Surrogate-model predictions

| Crystal | Symmetry | Case | Theory | Result |
|---|---|---|---|---|
| monoclinic HfO2 | P21/c | Li replacing Hf neighboring Sr replacing Hf | ML-estimated hybrid DFT (HSE06) | E_b for (Li_Hf-Sr_Hf) (q = -5) from Li_Hf (q = -3) + Sr_Hf (q = -2) (isolated defects minus complex) -0.89 eV |
| 4H-SiC | P63mc | O on C's site next to Se on Si's site | surrogate hybrid DFT (HSE06) | E_b for neutral pair from neutral constituents (isolated defects minus complex) 2.44 eV |
| α-GaN | - | O replacing N neighboring a Li interstitial defect | ML-hybrid DFT (HSE06) | E_b for (O_N-Li_i) (q = +2) from O_N (q = +1) + Li_i (q = +1) (isolated defects minus complex) -0.55 eV |
| corundum (Al2O3) | - | Mg replacing Al neighboring W replacing Al | surrogate hybrid DFT (HSE06) | E_b for (Mg_Al-W_Al) (q = 0) from Mg_Al (q = -1) + W_Al (q = +1) (isolated defects minus complex) 0.48 eV |